Surrogate-model predictions

Q: What does ML-r2SCAN+rVV10 give for WC-type ZrTe(10-10) on a C40 NbGe<sub>2</sub>(10-11) substrate?
A: The ideal work of separation is 1.1 J/m^2.

Task: estimate the ML-r2SCAN+rVV10 result for 4H SiC(11-20) on an orthorhombic ZnSiN<sub>2</sub>(010) substrate.
Answer: ideal work of separation 4.7 J/m^2

Q: What does ML-r2SCAN+rVV10 give for cubic SrHg(100) on a tetragonal WB(001) substrate?
A: The ideal work of separation is 2.3 J/m^2.

Task: estimate the ML-r2SCAN+rVV10 result for α-Ti<sub>3</sub>AlC<sub>2</sub>(0001) on a SiC(111)B (F-43m) substrate (remark: this method failed a lab check: work of separation).
Answer: ideal work of separation 6.2 J/m^2